Surrogate-model predictions

Compound; Space group; System; Method; Remark; Result
diamond-cubic Ge; -; Te at a Ge site next to a Ge vacancy; estimated HSE06; shallow levels aren't counted; position of the 0/-1 level above the VBM 0.23 eV
HfSiO4; I41/amd; Si_Hf-Sn_Si pair; ML-estimated HSE06; shallow levels aren't counted; transition level above valence band (-2/-3) 6.28 eV
bixbyite In2O3; Ia-3; Ga occupying one O site in the first coordination shell of B occupying one In site; estimated HSE06; shallow levels aren't counted; transition level above valence band (+5/+3) 1.31 eV
β-Si3N4; -; Li_Si substitutional defect paired with substitutional Ge on the Si site at nearest-neighbour distance; estimated HSE06; shallow levels aren't counted; -2/-3 charge-state transition energy above the VBM 2.55 eV